crystal	space group	system	method	workfunction [eV]
YIr5Si2	Immm	(121) surface	ML-r2SCAN	4.74
cubic Zr-Nb-Ru compound Zr2NbRu	Fm-3m, No. 225	(110) face	ML-r2SCAN	4.09
Ba2HfAl	Fm-3m	(331) surface	ML-r2SCAN	2.36
trigonal Ra8Nb7O24 (radium niobium oxide)	P-3m1, No. 164	(0001) face	ML-r2SCAN	2.38